compound & theory & remark & static dielectric constant \\
\hline
amorphous Si54B23Al23 oxynitride with 50% N & ML-r²SCAN & a learned potential made the glass & 6.62 \\
a-Y2O3-SiO2-HfO2-B2O3 (molar ratio 40.3:28.4:22.4:9) & ML-r²SCAN & a learned potential made the glass & 14.1 \\
a-SnO2-HfO2-Ta2O5-ZnO (molar ratio 76:16.7:4.2:3.1) & ML-r²SCAN & a learned potential made the glass & 15.6 \\
amorphous Ti66Al29Bi5 oxide & ML-r²SCAN & a learned potential made the glass & 23.1 \\
a-La2O3-B2O3 (molar ratio 54:46) & ML-r²SCAN & a learned potential made the glass & 16.2 \\
a-Ga2O3-HfO2-SnO2 (molar ratio 31.6:50:18.4) & ML-r²SCAN & a learned potential made the glass & 14.6 \\
a-Si0.46La0.36Ca0.14Al0.04O0.59N0.72 & ML-r²SCAN & a learned potential made the glass & 17.0 \\
a-SiO2-Al2O3-ZrO2 (molar ratio 82.2:8.1:9.7) & ML-r²SCAN & a learned potential made the glass & 4.86 \\
amorphous In71Sn21Ga8 oxide & ML-r²SCAN & a learned potential made the glass & 15.6 \\
a-Ta2O5-Al2O3-HfO2 (molar ratio 35.5:25.8:38.7) & ML-r²SCAN & a learned potential made the glass & 14.8 \\
a-Si0.82Mg0.18O1.54N0.19 & ML-r²SCAN & a learned potential made the glass & 5.36 \\
amorphous Ti48Te27Al25 oxide & ML-r²SCAN & a learned potential made the glass & 19.4 \\